Crystal  Symmetry  System  Theory  Work function [eV]
SrAl2Si2  C2/m  (001) surface  ML-r²SCAN  3.15
Co3Ni7  Amm2  (102) surface  ML-GGA-PBEsol  5.00
La3Ge3Cl2  C2/m, No. 12  (31-1) surface  ML-r²SCAN+rVV10  3.26
Mn2Zn4Ag2Te18Pd  P4/nmm  (001) surface  ML-r²SCAN+rVV10  5.02
VSiAu2  I4/mmm, No. 139  (112) surface  ML-r²SCAN  4.69
LiPd2Be15  P-6m2, No. 187  (11-22) surface  ML-r²SCAN  4.48
Ca8Zr5Nb6N20  Pm  (001) surface  ML-r²SCAN  2.48
HfPt5Ge  P4/mmm, No. 123  (214) surface  ML-r²SCAN  5.10